Within ML-r²SCAN, Pu$_{3}$GaC in Pm$\bar{3}$m, #221 is found to have a formation energy per atom of -0.36 eV/atom. Within ML-r²SCAN+rVV10 with HSE06 band edges, the niobium carbide (100)/single-layer tungsten disulfide junction (remark: this method failed a lab check) is found to have an E$_{c}$ − E$_{F}$ at the interface of 0.23 eV.